Neural-network predictions for materials that may not exist (not first-principles results)

Formula; Symmetry; System; Theory; Remark; (-1/0) charge transition level above the VBM [eV]
BiAuSc2O6; Cm; Cl on O's site; ML-hybrid DFT (HSE06); further charges may be stable; 2.30
orthorhombic Zn2GaS2N; No. 36; nitrogen-on-sulfur antisite defect; ML-r2SCAN with HSE06 band edges; further charges may be stable; 0.48
Li2Na4Be2O5; P42/mnm; C on O's site; ML-DD-RSH-CAM; further charges may be stable; 5.76
tetragonal barium ditelluride (BaTe2); No. 140; arsenic dopant on a tellurium site; ML-DD-RSH-CAM; further charges may be stable; 0.38
monoclinic ZrSrF6; No. 13; strontium self-interstitial; ML-DD-RSH-CAM; further charges may be stable; 9.34
triclinic Li3BiO3; No. 2; lithium-on-bismuth antisite defect; ML-hybrid DFT (HSE06); further charges may be stable; 1.21
orthorhombic Na4AgF5; No. 71; sulfur dopant on a fluorine site; ML-hybrid DFT (HSE06); further charges may be stable; 1.72
monoclinic BaSrAl4Te8; No. 8; tellurium-on-barium antisite defect; ML-hybrid DFT (HSE06); further charges may be stable; 1.26
Sr3La2Bi4Te12; P1; N on Te's site; ML-r2SCAN+rVV10 with HSE06 band edges; further charges may be stable; 0.00
tetragonal MgSnP2; No. 122; nickel dopant on a tin site; ML-r2SCAN+rVV10 with HSE06 band edges; further charges may be stable; 0.83
Ca3Al2Si3O12 garnet; -; magnesium dopant on an aluminum site; ML-hybrid DFT (HSE06); further charges may be stable; 0.71
monoclinic BaIn2O4; No. 11; tin dopant on an indium site; ML-r2SCAN with HSE06 band edges; further charges may be stable; 3.70
tetragonal Bi7Ta3O18; No. 118; chromium dopant on a tantalum site; ML-r2SCAN with HSE06 band edges; further charges may be stable; 1.37
Cu2ZnSiTeS3; Cm; Al on Si's site; ML-r2SCAN with HSE06 band edges; further charges may be stable; 0.08
trigonal In2As3PS3; No. 156; arsenic-on-sulfur antisite defect; ML-r2SCAN+rVV10 with HSE06 band edges; further charges may be stable; 0.26
LiInS2; I-42d; Fe on In's site; ML-hybrid DFT (HSE06); further charges may be stable; 1.99
Zn3BeTe4; P-43m; Cr on Zn's site; ML-hybrid DFT (HSE06); further charges may be stable; 1.31
monoclinic Al2SiTe6; No. 15; tellurium vacancy; ML-DD-RSH-CAM; further charges may be stable; 1.50
rhombohedral osmium diselenide (OsSe2); No. 160; tantalum dopant on an osmium site; ML-DD-RSH-CAM; further charges may be stable; 0.36
orthorhombic BaSiHgSe2S2; No. 58; mercury vacancy; ML-r2SCAN+rVV10 with HSE06 band edges; further charges may be stable; 0.88
AgGa3As2Se2; P-4m2; Ti on Ga's site; ML-hybrid DFT (HSE06); further charges may be stable; 1.02
Sr2InNbO6; P21/c; W on Nb's site; ML-hybrid DFT (HSE06); further charges may be stable; 4.60
wurtzite-stannite Cu2HgSiSe4; -; selenium vacancy; ML-DD-RSH-CAM; further charges may be stable; 1.35
orthorhombic Ba2MgAs2; No. 36; potassium dopant on a barium site; ML-hybrid DFT (HSE06); further charges may be stable; 0.02